Surrogate-model predictions

At the ML-estimated HSE06 level, F on C's site next to Te on Si's site in 4H-SiC (P63mc) shows a binding energy associated with F_C(-1) + Te_Si(0) → F_C–Te_Si(-1) of 2.93 eV.